Q: What does ML-r2SCAN give for a film of PdGa5 on Ge(111)?
A: The interfacial energy σ is 0.42 J m⁻².

Q: What does ML-r2SCAN give for a film of TiRh3 on BP(110)?
A: The interfacial energy σ is 0.96 J m⁻².

Task: estimate the ML-r2SCAN result for a film of FePt on ZnO(0001).
Answer: interfacial energy σ 1.89 J m⁻²

Task: estimate the ML-r2SCAN result for a film of ScPt on AlGaN2(10-10).
Answer: interfacial energy σ -0.20 J m⁻²